Estimates, from a fitted model

compound | ML-estimated elastic constant C44 [GPa]
Ca2Ti7O16, 83
Sr(HO)2, 12.0
Na0.62Cs0.38Cl, 8.6
ScAsO4, 78
Li3YF6 (space group I4/mmm), 42.7
TmCo2B2Nb, 106
CaDyNi4, 53
Ti0.24V0.76, 38.4
Hf3Si3NiPt3, 105
Ni2.84Fe0.2Al0.88Ta0.08, 122
Zr0.6Hf0.4, 41.3
Hf0.95Ti0.05V2, 25.9
Al0.94Ge0.06, 33.9
Gd2MnAl4Ge2, 48.4
Al0.8Cr0.528Co6.32W0.352 (space group Pm-3m), 154
Mn2.43Fe0.423Cu0.047Ca0.12Al1.98Si3O12, 97
K3Na0.8Li0.2Cr2O8, 14.9
ErAsO4, 65
Ir0.9Re0.1, 266
Lu12Si2C11, 74
MnCu2O4, 53
Fe2.925Ca0.081Mg0.069Al1.9Si2.9Ge0.1O12, 93
MnSb2Br8, 7.3
Ta0.9Mo0.1C0.994, 209
LuSn3, 29.0
Rb2PtBr6, 8.4
BaKF3, 15.2
TaGeCo2, 114
Dy2Ti2Se7, 26.3
EuTi0.97Nb0.03O3, 109
TaPt, 139
RbPrO2, 27.5